Estimates, from a fitted model

# ML-estimated volume per atom [Å³/atom]
Rb3ScU2Te6 | 36.8
ThCd$_{3}$ | 24.4
Nd2Pu2Si2O11 | 13.58
LuU$_{4}$N$_{5}$O$_{4}$ (I4/mmm) | 13.68
CoInU (P-62m) | 19.39
UNb3S10 | 20.5
LiUGe2 | 19.12
Cs$_{2}$UCr$_{3}$Se$_{6}$ | 28.0
Sr$_{2}$TmUS$_{6}$ | 24.7
Ag$_{2}$SiUO$_{6}$ (R3) | 14.09
SrUTiO$_{6}$ | 14.11
UNi$_{7}$La$_{4}$O$_{16}$ | 12.23
PuSi$_{12}$ | 18.05
Ba$_{2}$Sr$_{4}$ThV$_{4}$O$_{18}$ | 15.18
USn$_{2}$ | 25.9
U$_{0.69}$Np$_{0.31}$O$_{2}$ | 13.54
ULa$_{3}$B$_{2}$ | 23.9
U$_{2}$Ag$_{2}$Mo$_{6}$W$_{5}$S$_{31}$ | 19.27
KNpCO$_{5}$ | 15.02
NaUHN$_{2}$ (Pbcm) | 13.24
Hf$_{0.9}$Th$_{0.1}$ | 23.2
UCu2Ge2 | 16.81
K$_{2}$USn$_{3}$O$_{10}$ | 14.94
LiNpH$_{2}$SO$_{7}$ | 11.75